Machine-learning estimates, not calculations

| Compound | Functional | Remark | Work of separation [J/m²] |
|---|---|---|---|
| NiMnSb(110) [F-43m]/CdS(11-20) [P63mc] | surrogate r2SCAN+rVV10 | this method failed a lab check: work of separation | 0.94 |
| MnBi(10-10) [P63/mmc]/NdHg(110) [Pm-3m] | surrogate r2SCAN+rVV10 | - | 1.38 |
| BaAl2O4(0001) [P6322]/AlSb(111)B [F-43m] | surrogate r2SCAN+rVV10 | - | 1.96 |
| V2C(111) [Pbcn]/ZrO2(11-1) [P21/c] | surrogate r2SCAN+rVV10 | this method failed a lab check: work of separation | 2.79 |
| NdCd(110) [Pm-3m]/Dy(10-10) [P63/mmc] | surrogate r2SCAN+rVV10 | - | 1.85 |
| C2/c Ta2O5(100) on P21/c Bi2O3(010) | surrogate r2SCAN+rVV10 | - | 0.65 |
| Re(0001) on SnO(001) (litharge structure) | surrogate r2SCAN+rVV10 | this method failed a lab check: a work of adhesion's change between two substrates | 1.62 |
| LiZn(100) [Fd-3m]/TiAlN2(001) [P4/mmm] [rock salt (100)] | surrogate r2SCAN+rVV10 | - | 2.27 |
| Sb2S3(100) [Pnma]/AgAlS2(101) [I-42d] | surrogate r2SCAN+rVV10 | - | 0.27 |
| Y2Si2O7(010) [C2/m]/CaSO4(001) [Cmcm] | surrogate r2SCAN+rVV10 | - | 0.73 |
| Im-3m W(100) on P6/mmm TaB2(10-11) | surrogate r2SCAN+rVV10 | - | 4.53 |
| ThIr5(0001) [P6/mmm]/TaSi2(0001) [P6422] | surrogate r2SCAN+rVV10 | - | 5.84 |
| SnO2(100) [P42/mnm]/Sr2NI(10-11) [R-3m] | surrogate r2SCAN+rVV10 | - | 1 |
| Co2B(101) [I4/mcm]/SiS2(110) [Ibam] | surrogate r2SCAN+rVV10 | this method failed a lab check: work of separation | 0.8 |
| Al(001) on K-terminated KMgF3(001) | surrogate r2SCAN+rVV10 | this method failed a lab check: a work of adhesion's change between two substrates | 0.25 |
| WSi2(001) [I4/mmm]/BiOI(001) [P4/nmm] | surrogate r2SCAN+rVV10 | this method failed a lab check: work of separation | 0.32 |
| Au(110) [Fm-3m]/TiN(100) [Fm-3m] | surrogate r2SCAN+rVV10 | - | 1.55 |
| BaPd(010) [Cmcm]/Cd(10-11) [P63/mmc] | surrogate r2SCAN+rVV10 | - | 1.36 |
| Co(0001) on PtSi(011) (MnP structure) | surrogate r2SCAN+rVV10 | this method has passed no lab check, and failed one on pairs that react | 3.22 |
| Fm-3m AgCl(100) on Pnma LaInO3(100) | surrogate r2SCAN+rVV10 | - | 0.85 |
| PtS(112) [P42/mmc]/NaNO3(10-14) [R-3c] | surrogate r2SCAN+rVV10 | - | 0.75 |
| ZrRh3(100) [Pm-3m]/ScPtSb(100) [F-43m] | surrogate r2SCAN+rVV10 | this method failed a lab check: work of separation | 3.08 |
| P63/mcm Hf5Al3N(10-10) on P4mm PbTiO3(100) | surrogate r2SCAN+rVV10 | this method failed a lab check: work of separation | 2.11 |
| TaB2(0001) [P6/mmm]/ScPt3(111) [Pm-3m] | surrogate r2SCAN+rVV10 | - | 5 |